Surrogate-model predictions

Crystal & Theory & Remark & Work of separation [J/m²] \\
\hline
Y-terminated aluminium diboride-type YB$_2$(0001) covered by Sc(0001) & ML-predicted r2SCAN+rVV10 & this method has passed no lab check, and failed one on pairs that react & 2.3 \\
Fm-3m AgBr(100) on Fm-3m RbCl(100) & ML-predicted r2SCAN+rVV10 & - & 0.3 \\
ZnP$_2$(001) on zinc-blende BN(100) & ML-predicted r2SCAN+rVV10 & - & 1.4 \\
HfTe$_2$(0001) on SrO$_2$(001) & ML-predicted r2SCAN+rVV10 & this method failed a lab check: work of separation & 0.3 \\